Surrogate-model predictions

| Formula | Space group | System | Method | Remark | Result |
|---|---|---|---|---|---|
| silicon | - | interstitial N adjacent to an interstitial Cu atom | surrogate HSE06 | - | binding energy in the neutral charge state 1.65 eV |
| monoclinic ZrO2 | P21/c | Sr on Zr's site next to interstitial Fe | surrogate HSE06 | shallow levels aren't counted | +3/+1 thermodynamic level (from VBM) 0.61 eV |
| Al2O3 | C2/m | Ta interstitial in charge state +1, θ-phase | ML-r2SCAN | - | migration barrier 0.83 eV |
| cubic GaAs | - | Sn on Ga's site next to interstitial Cr | estimated HSE06 | shallow levels aren't counted | +2/+1 level relative to the VBM 0.61 eV |
| polar orthorhombic HfO2 | - | Li occupying one Hf site adjacent to a single Sc atom replacing Hf | ML-predicted HSE06 | shallow levels aren't counted | -1/-2 ionization level above the VBM 1.46 eV |
| tetragonal SrTiO3 | - | Fe on Ti's site next to interstitial H | estimated HSE06 | - | E_B (neutral) 2.64 eV |
| wurtzite GaN | P63mc | Cu on Ga's site next to interstitial Ga | ML-predicted HSE06 | - | E_B (neutral) 6.64 eV |
| monoclinic Ga2O3 | - | C on O's site next to Mo on Ga's site | ML-estimated HSE06 | shallow levels aren't counted | depth of the +7/+6 level below the CBM 3.46 eV |
| 3C-SiC | - | complex of Cl at a site normally held by Si and the O-on-Si substitution at nearest-neighbour separation | ML-HSE06 | - | binding energy for Cl_Si(0) + O_Si(0) → Cl_Si–O_Si(0) 1.71 eV |
| low quartz (SiO2) | - | 1NN complex of P occupying one Si site with the P_O substitutional defect | ML-HSE06 | - | complex binding energy, P_O(+1) + P_Si(+1) → P_O–P_Si(+2) -0.23 eV |
| HfZrO4 | Pc | Sc_Hf-V_Zr pair, an ordered alloy | surrogate HSE06 | - | binding energy (positive if they attract) (Sc_Hf(0) + v_Zr(0) → Sc_Hf–v_Zr(0)) 0.74 eV |
| bulk 2H-MoS2 | - | Ga_S-Nb_Mo pair | surrogate HSE06 | shallow levels aren't counted | E(+1/0) − E_VBM 0.12 eV |